Estimated by a model fitted to DFT

the hexagonal LaZn5(0001)/orthorhombic Cr3C(001) interface was studied in estimated r2SCAN+rVV10, where its ideal work of separation equals 3.96 J/m^2.
the rhombohedral Sr2NI(0001)/rhombohedral Al2O3(0001) interface was studied in estimated r2SCAN+rVV10, where its ideal work of separation equals 0.27 J/m^2.
Pm-3m PrB6(111) on P4/mmm FeNi(001) was studied in estimated r2SCAN+rVV10, where its ideal work of separation equals 3.03 J/m^2.
the cubic YbPd(110)/hexagonal MoS2(0001) interface was studied in estimated r2SCAN+rVV10 (remark: this method failed a lab check: work of separation), where its ideal work of separation equals 1.31 J/m^2.
Within estimated r2SCAN+rVV10, the hexagonal MgB2(10-11)/cubic KI(110) interface (remark: this method failed a lab check: work of separation) is found to have an ideal work of separation of 0.35 J/m^2.
Within estimated r2SCAN+rVV10, the orthorhombic ScGe(010)/orthorhombic V3B4(001) interface is found to have an ideal work of separation of 3.08 J/m^2.
Within estimated r2SCAN+rVV10, Y2O3(110) with an AgMg(110) overlayer (remark: this method failed a lab check: a work of adhesion's change between two substrates) is found to have an ideal work of separation of 1.41 J/m^2.
the trigonal CuScS2(11-20)/hexagonal MoSe2(0001) interface was studied in estimated r2SCAN+rVV10, where its ideal work of separation equals 0.41 J/m^2.
Within estimated r2SCAN+rVV10, the hexagonal Tm(10-11)/trigonal Ta2C(0001) interface is found to have an ideal work of separation of 3.48 J/m^2.
the rhombohedral NaInS2(10-14)/trigonal Nd2O2Se(01-11) interface was studied in estimated r2SCAN+rVV10, where its ideal work of separation equals 0.88 J/m^2.
Fm-3m Ir(100) on P-43m Cu3TaSe4(100) was studied in estimated r2SCAN+rVV10 (remark: this method failed a lab check: work of separation), where its ideal work of separation equals 1.59 J/m^2.
the rhombohedral CuInO2(11-20)/cubic Ag2O(110) interface was studied in estimated r2SCAN+rVV10, where its ideal work of separation equals 1.58 J/m^2.
Within estimated r2SCAN+rVV10, the tetragonal IrO2(100)/orthorhombic Ir2Si(100) interface is found to have an ideal work of separation of 2.99 J/m^2.
Within estimated r2SCAN+rVV10, the tetragonal ZrAl3(001)/cubic CdSe(100) interface (remark: this method failed a lab check: work of separation) is found to have an ideal work of separation of 1.34 J/m^2.
Within estimated r2SCAN+rVV10, the orthorhombic PtSi(101)/rhombohedral PdCoO2(01-12) interface is found to have an ideal work of separation of 2.01 J/m^2.
the monoclinic ScNbO4(110)/tetragonal PrOCl(001) interface was studied in estimated r2SCAN+rVV10, where its ideal work of separation equals 0.42 J/m^2.
Within estimated r2SCAN+rVV10, the cubic YPd3(110)/cubic MgRh2O4(110) interface (remark: this method failed a lab check: work of separation) is found to have an ideal work of separation of 3.84 J/m^2.
the tetragonal WSi2(101)/tetragonal CuGaSe2(101) interface was studied in estimated r2SCAN+rVV10 (remark: this method failed a lab check: work of separation), where its ideal work of separation equals 1.34 J/m^2.
Within estimated r2SCAN+rVV10, the hexagonal Sc2O2S(0001)/orthorhombic Ba3P4(100) interface is found to have an ideal work of separation of 0.83 J/m^2.
Within estimated r2SCAN+rVV10, the tetragonal TaP(001)/cubic ScNi2(111) interface is found to have an ideal work of separation of 4.81 J/m^2.
the orthorhombic PdP2O6(010)/cubic Ag3PO4(100) interface was studied in estimated r2SCAN+rVV10, where its ideal work of separation equals 0.52 J/m^2.
Within estimated r2SCAN+rVV10, Cmcm YGe(111) on P63/mmc AuSn(10-10) is found to have an ideal work of separation of 1.58 J/m^2.
Within estimated r2SCAN+rVV10, the tetragonal Mo5Ge3(110)/trigonal Ba3MgNb2O9(11-20) interface (remark: this method failed a lab check: work of separation) is found to have an ideal work of separation of 1.31 J/m^2.
the rhombohedral B6O(0001)/monoclinic CaAl4O7(100) interface was studied in estimated r2SCAN+rVV10, where its ideal work of separation equals 1.81 J/m^2.